Neural-network predictions for possibly hypothetical materials (not calculations)

Cd3Al2SeS5 in P21/c, No. 14
functional: ML-r2SCAN
mean energy of the longitudinal polar phonons: 30.4 meV

LiSr3SbO6 in R3m, No. 160
functional: ML-r2SCAN
mean energy of the longitudinal polar phonons: 55.4 meV

GaIn2Te3 in C2/m, No. 12
functional: ML-r²SCAN+rVV10 and r²SCAN
mean energy of the longitudinal polar phonons: 19.1 meV

Ag2Li2TiS4 in I-42m, No. 121
functional: ML-r2SCAN
mean energy of the longitudinal polar phonons: 39.9 meV

Ba3P4 in Fdd2, No. 43
functional: ML-r2SCAN
mean energy of the longitudinal polar phonons: 23.7 meV

Nd3Ga5ZrO14 in P321, No. 150
functional: ML-r2SCAN
mean energy of the longitudinal polar phonons: 51.8 meV

Mg6Ge2C in Immm, No. 71
functional: ML-r2SCAN
mean energy of the longitudinal polar phonons: 39.4 meV

Ag2GeTe3 in Cc, No. 9
functional: ML-r2SCAN
mean energy of the longitudinal polar phonons: 16.1 meV